# A fitted model's guesses for possibly hypothetical materials (not calculations)

According to ML-r2SCAN, ScCr on a ZrO2 substrate (remark: a learned potential made the glass) has an ideal work of separation with unrelaxed surfaces of 4.38 J m⁻².